Neural-network predictions for possibly hypothetical materials

YWN3 (C2/c, no. 15), hydrogen in an interstitial position
functional: ML-hybrid DFT (HSE06)
remark: further charges may be stable
transition level above valence band (+1/0): 2.74 eV

YMoO4 (P-1), interstitial Mo
functional: ML-hybrid DFT (HSE06)
remark: further charges may be stable
transition level above valence band (+1/0): 1.69 eV

C11H12O5 (P1, no. 1), aluminum-on-hydrogen substitution
functional: ML-hybrid DFT (HSE06)
remark: further charges may be stable
transition level above valence band (+1/0): 1.81 eV

Rb2AgTaSe4 (P2/c, no. 13), silver antisite on the tantalum site
functional: ML-r2SCAN+rVV10 with HSE06 band edges
remark: further charges may be stable
transition level above valence band (+1/0): 0.28 eV

Cu6WSiS8 (P63mc, no. 186), hydrogen in an interstitial position
functional: ML-DD-RSH-CAM
remark: further charges may be stable
transition level above valence band (+1/0): 1.34 eV

Zr3Ca2Se8 (C2/m, no. 12), interstitial zirconium
functional: ML-r2SCAN+rVV10 with HSE06 band edges
remark: further charges may be stable
transition level above valence band (+1/0): 1.55 eV

Zr3SiO8 (I-42m, no. 121), interstitial zirconium
functional: ML-r2SCAN with HSE06 band edges
remark: further charges may be stable
transition level above valence band (+1/0): 4.78 eV

LiCuNpSe3 (Cmcm, no. 63), selenium monovacancy
functional: ML-DD-RSH-CAM
remark: further charges may be stable
transition level above valence band (+1/0): 1.24 eV

Zn4B6O12Se (I-43m, no. 217), interstitial oxygen
functional: ML-r2SCAN with HSE06 band edges
remark: further charges may be stable
transition level above valence band (+1/0): 0.97 eV

Sr2In2O5 (C2/m, no. 12), carbon-on-oxygen substitution
functional: ML-r2SCAN with HSE06 band edges
remark: further charges may be stable
transition level above valence band (+1/0): 2.14 eV

MgAl2Te4 (I-4, no. 82), interstitial aluminum
functional: ML-r2SCAN+rVV10 with HSE06 band edges
remark: further charges may be stable
transition level above valence band (+1/0): 2.50 eV

HoInO3 (Pnma, no. 62), interstitial oxygen
functional: ML-r2SCAN with HSE06 band edges
remark: further charges may be stable; 4f levels left out
transition level above valence band (+1/0): 0.76 eV

Hf3TiSn4O16 (Fm-3m), interstitial Sn
functional: ML-DD-RSH-CAM
remark: further charges may be stable
transition level above valence band (+1/0): 4.82 eV

Li2SrSi (P-43m, no. 215), interstitial strontium
functional: ML-r2SCAN with HSE06 band edges
remark: further charges may be stable
transition level above valence band (+1/0): 0.60 eV

DyIn3O6 (Ia-3, no. 206), magnesium-on-dysprosium substitution
functional: ML-DD-RSH-CAM
remark: further charges may be stable; 4f levels left out
transition level above valence band (+1/0): 1.28 eV

TlP2 (P21/c), P vacancy
functional: ML-hybrid DFT (HSE06)
remark: further charges may be stable
transition level above valence band (+1/0): 0.31 eV